ML-r²SCAN predicts that amorphous hafnium strontium oxide (Sr/(Hf+Sr) = 0.2) (remark: a learned potential made the glass) has a static relative permittivity of 17.3.
ML-GW (G0W0@r2SCAN) gives YGaO<sub>3</sub> (space group Ibca) a predicted band gap of 5.37 eV.
ML-r²SCAN predicts that HfZrAu (space group I4mm) has a formation energy of -0.47 eV atom⁻¹.
ML-r2SCAN+D3 predicts that a (011)-oriented surface of Cr<sub>3</sub>Te<sub>4</sub>Mo<sub>3</sub> (space group Pnma) has a γ<sub>surf</sub> of 0.25 J/m².
ML-r2SCAN+rVV10 gives SrV2O2F8 (space group Fmmm) an electron effective mass of 10.8 m₀.
ML-r2SCAN+rVV10 gives C<sub>15</sub>H<sub>13</sub>Br<sub>2</sub>ClN<sub>2</sub>O<sub>3</sub> (space group P-1) an electron effective mass of 7.9 m₀.
ML-r²SCAN gives Mg<sub>2</sub>GaS (space group P2<sub>1</sub>/m) a modulus of rigidity (G) of 26.9 GPa.
ML-r2SCAN+rVV10 gives hexagonal MoTe<sub>2</sub>(0001)/SrP(10-10) (remark: this method failed a lab check) an interfacial work of separation of 0.62 J/m².
ML-r2SCAN with HSE06 band edges predicts that the N vacancy (V<sub>N</sub>) in ZnGa<sub>2</sub>GeN<sub>4</sub> (space group I-42m) (remark: further charges may be stable) has an E(+/0) - E<sub>VBM</sub> of 2.73 eV.
ML-r²SCAN predicts that a (100)-oriented surface of ordered Zr<sub>0.75</sub>Ti<sub>0.25</sub>O<sub>2</sub> (space group C2) has a γ<sub>surf</sub> of 1.37 J/m².
ML-r²SCAN gives AlBP2 (space group P21/c) a formation energy of -0.35 eV atom⁻¹.
ML-r2SCAN+rVV10 gives a-Ge–Te–S (16 at.% Ge, 69 at.% Te and 15 at.% S) (remark: a learned potential made the glass) an energy of formation from the elements of 0.02 eV atom⁻¹.
ML-r2SCAN+rVV10 predicts that the (10-1) surface of Fe10Si3Te3 (space group P21/m) has a workfunction of 4.52 eV.
ML-r²SCAN gives a-Si-Al-O-N (cation ratio Si:Al = 83:17, N/(N+O) = 0.37) (remark: a learned potential made the glass) a form. energy of -2.15 eV atom⁻¹.
ML-r2SCAN+rVV10 predicts that LaZn<sub>5</sub>(10-10)/Sc<sub>2</sub>Te<sub>3</sub>(001) (remark: this method failed a lab check) has an interfacial work of separation of 1.31 J/m².
ML-r2SCAN+rVV10 predicts that Y<sub>3</sub>Au<sub>3</sub>Bi<sub>4</sub> (space group C2) has a bulk elastic modulus of 78 GPa.